Estimates, from a fitted model

props['K2Nd2Zn3P2S12']['ML-estimated elastic constant C13'] = '26 GPa'